# Machine-learning estimates for materials that may not exist

compound  space group  method  result
K3FeSe3  P21/c  ML-r2SCAN and r2SCAN+rVV10  electronic contribution to the dielectric constant 4.33
YV3O6(PO4)2  R-3m  ML-r²SCAN  ion-clamped dielectric constant (r²SCAN) 4.05
Cd2SeS  P-4m2  ML-HSE06  electronic contribution to the dielectric constant 5.62
BaZn2As2  Pm  ML-r2SCAN and r2SCAN+rVV10  electronic contribution to the dielectric constant 11.8
Sr4TeSeO10  Cmcm  ML-r²SCAN  electronic contribution to the dielectric constant 3.48
Rb8Ag4InAl3As8  P222  ML-r²SCAN  ion-clamped dielectric constant (r²SCAN) 7.21
CaTaVO6  P-31c  ML-HSE06  electronic contribution to the dielectric constant 4.51
CaZn2O3  Immm  ML-PBE0  electronic contribution to the dielectric constant 3.90
Mg2TcSnO6  R3  ML-r²SCAN  electronic contribution to the dielectric constant 4.69
NaNO3  Cc  ML-r²SCAN  electronic contribution to the dielectric constant 2.15
LaBi7Si8O28  C2  ML-r²SCAN  ion-clamped dielectric constant (r²SCAN) 3.96
FeMn2F6  P-1  ML-r2SCAN+U and HSE06  electronic contribution to the dielectric constant 2.36
Sc2HfPt3SnSb2  P-4m2  ML-r²SCAN  ion-clamped dielectric constant (r²SCAN) 15.9
NaAlMo2O8  C2/c  ML-r²SCAN  electronic contribution to the dielectric constant 3.02
Ba10Co3Bi9As6O20  P21  ML-r²SCAN  electronic contribution to the dielectric constant 7.12
Pb3As2O8  P1  ML-HSE06  electronic contribution to the dielectric constant 4.06